| Compound | Symmetry | Case | Functional | Remark | Result |
|---|---|---|---|---|---|
| Cr₅Hg₅S₈O₁₂ | No. 4 | - | ML-r2SCAN+U | - | predicted band gap 1.3 eV |
| La₅Cu₆ | No. 65 | - | ML-r2SCAN | - | shear modulus 11 GPa |
| amorphous As28Sb9Si12Te38Se13 | - | - | ML-HSE06 | a learned potential made the glass | predicted gap without tail states 1.6 eV |
| ThTa₂Si₂ | No. 129 | - | ML-r2SCAN | - | bulk modulus 160 GPa |
| Hg₀.₅Mg₀.₅S₀.₈₁₂₅Se₀.₁₈₇₅–AlAs₀.₃₁₂₅P₀.₁₈₇₅Sb₀.₅ heterointerface grown on InP(001) | - | - | ML-HSE06 with spin–orbit coupling | this method failed a lab check | hole barrier from the first layer into the second -1.2 eV |
| 1L-arsenene supported on Cu (110) | - | - | ML-r2SCAN+rVV10 with HSE06 band edges | this method failed a lab check | electron barrier 0.6 eV |
| La₃Tc/amorphous Al₂O₃ stack | - | - | ML-r2SCAN | a learned potential made the glass; this method failed a lab check | effective work function 3.3 eV |
| Na6OsO6 | R-3 | (11-20) surface, from the bulk band edges | ML-HSE06 | - | ionization energy 3.4 eV |